Crystal; Space group; System; Functional; Result
RaSnF4; Cmcm, No. 63; -; ML-r2SCAN shifted to the HSE06 gap; onset of direct absorption at 10 per μm 4.66 eV
Al12Co16Ni2Sb9; Immm; -; ML-r2SCAN; permittivity at 633 nm (ε1) 5.4
Ca2Mg6Cl9O2F3; Cc, No. 9; -; ML-r2SCAN shifted to the HSE06 gap; onset of direct absorption at 10 per μm 7.52 eV
CsRbSb2P2S7; P21, No. 4; -; ML-r2SCAN+rVV10 shifted to the HSE06 gap; birefringence at long wavelengths 0.207
Ga(010)/β-YF3-structured YF3(001) stack; -; -; ML-r2SCAN+rVV10; spacing 2.01 Å
W2As3TeSe3; P312; at 300 K; ML-r2SCAN; lattice thermal conductivity in 100 nm grains 5.7 W/(m K)
Sr4Sb2S; I4/mmm, No. 139; -; ML-r2SCAN+rVV10; hole mass (along c) 0.43 m_e
La3Ge3Ga; Cmcm, No. 63; -; ML-r2SCAN; absorption of a small sphere in water (400 to 700 nm) 13.9 μm²/μm³